Surrogate-model predictions

estimated r²SCAN+rVV10 gives Fm-3m Al(110) on P-6m2 NbN(10-10) an ideal work of separation of 2.5 J/m².
estimated r²SCAN+rVV10 predicts that I41/amd ScPO4(100) on Cmc21 BaZnF4(010) has an ideal work of separation of 0.7 J/m².
estimated r²SCAN+rVV10 gives tetragonal dititanium nitride (111) with a cubic sodium(110) overlayer an ideal work of separation of 1.1 J/m².
estimated r²SCAN+rVV10 gives hexagonal YCu5(10-10) with a monoclinic tantalum ditelluride (20-1) overlayer an ideal work of separation of 1.6 J/m².
estimated r²SCAN+rVV10 gives orthorhombic strontium indate (101) with a trigonal Ho2O2Se(0001) overlayer an ideal work of separation of 1.1 J/m².
estimated r²SCAN+rVV10 predicts that P63/mmc V2GaC(0001) on P4/mmm NbRu(110) has an ideal work of separation of 5.3 J/m².
estimated r²SCAN+rVV10 gives scandium(0001) on a B-type pentoxide-structured niobium pentoxide (100) substrate (remark: this method failed a lab check: a work of adhesion's change between two substrates) an ideal work of separation of 5.7 J/m².
estimated r²SCAN+rVV10 predicts that P-6m2 NbN(10-11) on Pnma Ir3Si4(100) has an ideal work of separation of 3.7 J/m².